# Estimates from a network trained on simulations for known or invented materials (not simulated directly)

According to ML-r2SCAN+D3, a-As44Ge8Se48 (remark: a learned potential made the glass) has a per-atom formation energy of -0.03 eV/atom.